ML-r2SCAN+rVV10 gives CaHCl3 [P21] a predicted bandgap energy of 6.05 eV.
ML-r²SCAN predicts that the Sc4Te3(100) surface [I-43d] has a surface energy γ of 0.75 J/m^2.
ML-r²SCAN predicts that Nb2Al3In8C4 [I4mm] has a room-temperature resistivity of 22.5 μΩ·cm.
an ML model of a dielectric-dependent hybrid with spin–orbit coupling gives β-Al0.75In0.5Ga0.75O3/β-Al0.75In0.25GaO3 on β-Al1.5Ga0.5O3(−201) (remark: this method failed a lab check) a valence band offset Ev(first layer) − Ev(second layer) of 0.26 eV.
ML-r2SCAN+U gives LiFeBr(P2O7)2 [P1] an effective mass of electrons of 4.6 mₑ.
ML-r2SCAN with HSE06 band edges predicts that a Li/β-Ga2O3 (010) Schottky junction (remark: this method failed a lab check) has an electron injection barrier of -0.07 eV.
ML-r²SCAN predicts that La2Zn2Al3 [C2/m] has a shear modulus μ of 41.2 GPa.
ML-r²SCAN predicts that Pt5CaZn3 [I4mm] has a predicted bandgap energy of 0.00 eV.
ML-r2SCAN+rVV10 gives a Ru (10-11) contact to monolayer phosphorene an unrelaxed work of adhesion of 4.95 J/m^2.
ML-r²SCAN gives K2NaMgCl7 [P213] a predicted bandgap energy of 2.72 eV.
ML-r2SCAN+rVV10 with HSE06 band edges predicts that Pa-3 PtAs2(100) on Pm-3m BaSnO3(100) has a valence band offset Ev(film) − Ev(substrate) of 2.38 eV.
ML-HSE gives the Ca3Al2(SeO3)6(01-15) surface [R-3c] (from the bulk band edges) an ionization potential of 7.39 eV.
ML-r²SCAN predicts that a-AlSiLaCaOxNy (Al:Si:La:Ca = 41:24:23:12, O:N = 54:46) (remark: a learned potential made the glass) has a static relative permittivity of 14.1.
ML-r²SCAN gives the aluminium titanate(100) surface [Cmcm] (from the bulk band edges) an ionization potential of 6.84 eV.
ML-r2SCAN with HSE06's shift predicts that amorphous Sb29Si9S42Se20 (remark: a learned potential made the glass; this method failed a lab check) has a predicted Tauc gap energy ET of 1.80 eV.
ML-r²SCAN predicts that NbPd2Au2 [C2/m] has a shear modulus μ of 65 GPa.
ML-r2SCAN+rVV10 gives CuS (0001) [P63/mmc] grown on SiO2 (10-10) [P3221] (remark: this method failed a lab check) a work of interfacial separation of 1.47 J/m^2.
ML-r²SCAN predicts that AgScV2O7 [C2] has an effective mass of electrons of 2.8 mₑ.
ML-r2SCAN, quasi-harmonic to first order gives Pb3BeSi2O8 [R3] a r2SCAN-calculated average linear thermal expansivity at T = 300 K of 7.4 ×10⁻⁶ K⁻¹.
ML-RPBE gives the (001) surface of Th3Mn3B4Pb3W3 [Pmmm] an adsorption energy of OOH calculated with the RPBE functional of 3.25 eV.
ML-r²SCAN predicts that a-Si0.47Y0.32Ta0.21O1.945 (remark: a learned potential made the glass) has a predicted band gap Eg including band-tail states of 4.12 eV.
ML-r2SCAN with HSE06 band edges gives a LaPd3/c-BN (110) Schottky junction (remark: this method failed a lab check) an electron injection barrier of 2.18 eV.
ML-HSE06 with spin–orbit coupling predicts that Cd0.5625Mg0.4375Se0.6875Te0.3125/Al0.3125Ga0.6875As0.4375Sb0.5625 on InP(001) (remark: this method failed a lab check) has a valence band offset Ev(first layer) − Ev(second layer) of -0.98 eV.
ML-r²SCAN predicts that SrHg(CO3)2 [R-3] has an effective mass (holes) of 3.03 mₑ.